compound  symmetry  functional  predicted energy gap [eV]
CuPO$_{3}$F·2H$_{2}$O  P2$_{1}$/c  ML-HSE06 hybrid DFT  4.48